| formula | symmetry | system | theory | remark | result |
|---|---|---|---|---|---|
| ScVIr₂Sb₂ | I4̄2d | temperature: 300 K | ML-r²SCAN | - | phonon thermal conductivity of the isotopically pure crystal 10.3 W m-1 K-1 |
| La₅IrGe₂(100) surface | Pbam | - | ML-r²SCAN | - | workfunction 2.41 eV |
| Ba₀.₅Ca₀.₅GeO₃/PbTi₀.₂₅Ge₀.₇₅O₃ interface grown on CaTiO₃(001) | - | - | an ML model of a dielectric-dependent hybrid+SOC | this method failed a lab check | valence band offset (Ba₀.₅Ca₀.₅GeO₃ relative to PbTi₀.₂₅Ge₀.₇₅O₃) -1.11 eV |
| YBiTe₃(001) surface | Pnma | - | ML-r2SCAN+D4 | - | E_vac − E_VBM 5.47 eV |
| Hf4RhIr3 | I4/mmm | - | ML-r²SCAN | - | plasma frequency 5.42 eV |
| monolayer WSi2N4 on Pd(100) | - | - | ML-r2SCAN+rVV10 with HSE06 band edges | this method failed a lab check | n-type SBH 1.08 eV |
| melt-quenched amorphous 91.3SnO₂-8.7Ga₂O₃ (mol%) | - | - | ML-r²SCAN | a learned potential made the glass | static relative permittivity ε_r 14.3 |
| FrAg2Sb | I-43m | - | ML-vdW-DF3-opt2 | - | formation energy per atom -0.09 eV per atom |